Neural-network predictions for materials that may not exist.

Calculations on non-crystalline tantalum aluminum yttrium oxide (Ta$_{0.86}$Al$_{0.08}$Y$_{0.06}$O$_{2.36}$) with ML-r2SCAN with HSE06's shift (remark: a learned potential made the glass; this method failed a lab check) yield an estimated Tauc gap of 4.72 eV. With ML-r2SCAN with HSE06's shift, we obtain for non-crystalline SnON (38.5 at.% Sn, 30.8 at.% O and 30.8 at.% N) (remark: a learned potential made the glass; this method failed a lab check) an estimated Tauc gap of 1.66 eV. Calculations on non-crystalline barium phosphorus tungsten oxide (P/(Ba+P+W) = 0.23, W/(Ba+P+W) = 0.13) with ML-r2SCAN with HSE06's shift (remark: a learned potential made the glass; this method failed a lab check) yield an estimated Tauc gap of 4.69 eV. With ML-r2SCAN with HSE06's shift, we obtain for non-crystalline S-Ge-P (27 at.% Ge and 5 at.% P, balance S) (remark: a learned potential made the glass; this method failed a lab check) an estimated Tauc gap of 2.39 eV. With ML-r2SCAN with HSE06's shift, we obtain for amorphous Lu42Al27Y22Hf9 oxide (remark: a learned potential made the glass; this method failed a lab check) an estimated Tauc gap of 5.45 eV. Calculations on non-crystalline aluminum silicon boron strontium oxide (Si/(Al+Si+B+Sr) = 0.25, B/(Al+Si+B+Sr) = 0.15, Sr/(Al+Si+B+Sr) = 0.14) with ML-r2SCAN with HSE06's shift (remark: a learned potential made the glass; this method failed a lab check) yield an estimated Tauc gap of 6.28 eV. With ML-r2SCAN with HSE06's shift, we obtain for non-crystalline aluminum tantalum titanium oxide (Ta/(Al+Ta+Ti) = 0.2, Ti/(Al+Ta+Ti) = 0.14) (remark: a learned potential made the glass; this method failed a lab check) an estimated Tauc gap of 4.43 eV. Calculations on non-crystalline SiAlSrON (18 at.% Si, 14.5 at.% Al, 6.6 at.% Sr, 54.2 at.% O and 6.7 at.% N) with ML-r2SCAN with HSE06's shift (remark: a learned potential made the glass; this method failed a lab check) yield an estimated Tauc gap of 5.72 eV. Calculations on amorphous Si73N27 oxynitride with 20% N with ML-r2SCAN with HSE06's shift (remark: a learned potential made the glass; this method failed a lab check) yield an estimated Tauc gap of 5.04 eV. Calculations on non-crystalline S-Se-Ga (7 at.% Se and 4 at.% Ga, balance S) with ML-r2SCAN with HSE06's shift (remark: a learned potential made the glass; this method failed a lab check) yield an estimated Tauc gap of 2.25 eV. With ML-r2SCAN with HSE06's shift, we obtain for non-crystalline boron calcium oxide (Ca/(B+Ca) = 0.46) (remark: a learned potential made the glass; this method failed a lab check) an estimated Tauc gap of 6.51 eV. With ML-r2SCAN with HSE06's shift, we obtain for non-crystalline Se-Ge-Te (29 at.% Ge and 15 at.% Te, balance Se) (remark: a learned potential made the glass; this method failed a lab check) an estimated Tauc gap of 1.22 eV. With ML-r2SCAN with HSE06's shift, we obtain for non-crystalline hafnium tantalum scandium oxide (Ta/(Hf+Ta+Sc) = 0.39, Sc/(Hf+Ta+Sc) = 0.15) (remark: a learned potential made the glass; this method failed a lab check) an estimated Tauc gap of 4.91 eV. With ML-r2SCAN with HSE06's shift, we obtain for amorphous Zr38Hf36Ir26 oxide (remark: a learned potential made the glass; this method failed a lab check) an estimated Tauc gap of 4.08 eV. With ML-r2SCAN with HSE06's shift, we obtain for non-crystalline Sb-Ge-S (23 at.% Ge and 19 at.% S, balance Sb) (remark: a learned potential made the glass; this method failed a lab check) an estimated Tauc gap of 0.27 eV. With ML-r2SCAN with HSE06's shift, we obtain for amorphous Al56Ti44 oxide (remark: a learned potential made the glass; this method failed a lab check) an estimated Tauc gap of 4.22 eV. With ML-r2SCAN with HSE06's shift, we obtain for non-crystalline Te-Ge-As-Sb (36 at.% Ge, 15 at.% As and 12 at.% Sb, balance Te) (remark: a learned potential made the glass; this method failed a lab check) an estimated Tauc gap of 0.40 eV. Calculations on non-crystalline hafnium barium oxide (Ba/(Hf+Ba) = 0.36) with ML-r2SCAN with HSE06's shift (remark: a learned potential made the glass; this method failed a lab check) yield an estimated Tauc gap of 5.38 eV. With ML-r2SCAN with HSE06's shift, we obtain for non-crystalline Se-S-Ge (43 at.% S and 11 at.% Ge, balance Se) (remark: a learned potential made the glass; this method failed a lab check) an estimated Tauc gap of 1.91 eV. Calculations on non-crystalline boron yttrium silicon oxide (B$_{0.76}$Y$_{0.14}$Si$_{0.1}$O$_{1.55}$) with ML-r2SCAN with HSE06's shift (remark: a learned potential made the glass; this method failed a lab check) yield an estimated Tauc gap of 7.01 eV. Calculations on non-crystalline As-Se-Ge (44 at.% Se and 7 at.% Ge, balance As) with ML-r2SCAN with HSE06's shift (remark: a learned potential made the glass; this method failed a lab check) yield an estimated Tauc gap of 1.37 eV. Calculations on non-crystalline tantalum tellurium oxide (Te/(Ta+Te) = 0.43) with ML-r2SCAN with HSE06's shift (remark: a learned potential made the glass; this method failed a lab check) yield an estimated Tauc gap of 4.02 eV. With ML-r2SCAN with HSE06's shift, we obtain for amorphous Sb20Si8Te67Se5 (remark: a learned potential made the glass; this method failed a lab check) an estimated Tauc gap of 0.70 eV. Calculations on non-crystalline SiAlWON (29.9 at.% Si, 7.3 at.% Al, 1.1 at.% W, 37 at.% O and 24.7 at.% N) with ML-r2SCAN with HSE06's shift (remark: a learned potential made the glass; this method failed a lab check) yield an estimated Tauc gap of 4.82 eV. Calculations on non-crystalline hafnium tantalum scandium oxide (Ta/(Hf+Ta+Sc) = 0.21, Sc/(Hf+Ta+Sc) = 0.06) with ML-r2SCAN with HSE06's shift (remark: a learned potential made the glass; this method failed a lab check) yield an estimated Tauc gap of 5.01 eV. Calculations on non-crystalline titanium aluminum oxide (Ti$_{0.86}$Al$_{0.14}$O$_{1.93}$) with ML-r2SCAN with HSE06's shift (remark: a learned potential made the glass; this method failed a lab check) yield an estimated Tauc gap of 4.03 eV. With ML-r2SCAN with HSE06's shift, we obtain for amorphous B53Zn40Al7 oxide (remark: a learned potential made the glass; this method failed a lab check) an estimated Tauc gap of 4.69 eV. With ML-r2SCAN with HSE06's shift, we obtain for non-crystalline S-Ga (6 at.% Ga, balance S) (remark: a learned potential made the glass; this method failed a lab check) an estimated Tauc gap of 2.31 eV. With ML-r2SCAN with HSE06's shift, we obtain for non-crystalline As-Se-Si (34 at.% Se and 29 at.% Si, balance As) (remark: a learned potential made the glass; this method failed a lab check) an estimated Tauc gap of 1.72 eV. With ML-r2SCAN with HSE06's shift, we obtain for non-crystalline tantalum lanthanum oxide (La/(Ta+La) = 0.48) (remark: a learned potential made the glass; this method failed a lab check) an estimated Tauc gap of 5.07 eV. Calculations on non-crystalline Se-Sb-Ge (14 at.% Sb and 10 at.% Ge, balance Se) with ML-r2SCAN with HSE06's shift (remark: a learned potential made the glass; this method failed a lab check) yield an estimated Tauc gap of 1.47 eV. Calculations on non-crystalline Te-Ge-Se-Sn (28 at.% Ge, 23 at.% Se and 12 at.% Sn, balance Te) with ML-r2SCAN with HSE06's shift (remark: a learned potential made the glass; this method failed a lab check) yield an estimated Tauc gap of 0.58 eV.